Estimates, from a fitted model

Columns: ML-estimated c-axis length [Angstrom]; ML-estimated polycrystalline shear modulus [gigapascals]; ML-estimated Debye characteristic temperature [K]; ML-estimated thermal conductivity [W/m·K]; ML-estimated coefficient of thermal expansion [ppm/K]
Zr2Al0.1Sb0.9C [P63/mmc, no. 194] | 16.31, 80, 407, 17, 9.0
Ba2Sb5S9 [P4/mmm, no. 123] | 10.39, 15, 202, 0.9, 16.4
Nb2Co2Se [P42/mnm] | 5.02, 67, 349, 4.0, 10.6
FeAsSeO6 [P42/mnm, no. 136] | 10.09, 33, 373, 4.2, 10.3
Ca2LiH7Ru [P63/mmc, no. 194] | 8.43, 40, 509, 2.8, 19.7
LaH3S3 [P63/m, no. 176] | 5.46, 16, 269, 1.8, 15.9
Ru2HoSb2 [I4/mmm, no. 139] | 11.87, 48, 249, 14, 11.6
Bi0.76Sr0.24FeO3 [R3c, no. 161] | 13.63, 50, 347, 2.8, 8.9
NiRb2C2 [P-3m1, no. 164] | 5.80, 14, 209, 2.3, 22.4
CaTi0.98S0.02O3 [P4mm, no. 99] | 6.76, 100, 604, 4.9, 11.6
Ce0.6La0.4CrGe3 [P63/mmc, no. 194] | 6.60, 52, 264, 1.9, 14.3
CoSmSr3S6 [R-3c, no. 167] | 12.86, 32, 284, 0.9, 15.2
KGe2O3 [R-3m, no. 166] | 12.86, 25, 318, 3.3, 17.5
Ti0.59V0.41O2 [P42/mnm, no. 136] | 5.04, 110, 676, 4.1, 9.2
KNb3O10Sr2 [P4/mmm] | 16.23, 58, 438, 1.9, 11.0
MgFeErSrO5 [P4mm, no. 99] | 9.95, 71, 467, 3.8, 10.5